Estimates, from a fitted model

compound | ML-estimated room-temperature thermal conductivity [W/(cm K)]
Sc1.14Yb0.86Ge2O7 = 0.045
Ni2Ga4Sr6BaAs10 = 0.010
AgGa5Te8 = 0.015
MgSiSb0.98As1.02 = 0.073
La2GeI3Cl = 0.0058
Sr0.9Mg0.1CO3 = 0.013
Sn4Eu = 0.15
Ba3As3ClO10 = 0.018